MgTi3Zn2In2Ga4O18 in R-3c, antisite gallium on the titanium sublattice (Ga_Ti) by ML-hybrid DFT (HSE06) (remark: further charges may be stable) -> (1+/0) level relative to the valence band maximum 0.4 eV
Si in Fd-3m, interstitial H by ML-r2SCAN with HSE06 band edges (remark: further charges may be stable) -> (1+/0) level relative to the valence band maximum 0.8 eV
CeOCl in P4/nmm, Ce on Cl's site by ML-DD-RSH-CAM (remark: further charges may be stable) -> (1+/0) level relative to the valence band maximum 3.0 eV
Zn3WO5 in P1, Ta on W's site by ML-hybrid DFT (HSE06) (remark: further charges may be stable) -> (1+/0) level relative to the valence band maximum 0.1 eV
Na2S in Fm-3m, Dy on Na's site by ML-DD-RSH-CAM (remark: further charges may be stable; 4f levels left out) -> (1+/0) level relative to the valence band maximum 4.7 eV
intermetallic K2InGaSn4 in Cc, gallium vacancy (V_Ga) by ML-r2SCAN with HSE06 band edges (remark: further charges may be stable) -> (1+/0) level relative to the valence band maximum 0.3 eV
Cd4Te3Se in P-43m, F on Te's site by ML-hybrid DFT (HSE06) (remark: further charges may be stable) -> (1+/0) level relative to the valence band maximum 1.4 eV
lanthanum indate (LaInO3) in P63cm, oxygen vacancy (V_O) by ML-DD-RSH-CAM (remark: further charges may be stable) -> (1+/0) level relative to the valence band maximum 4.0 eV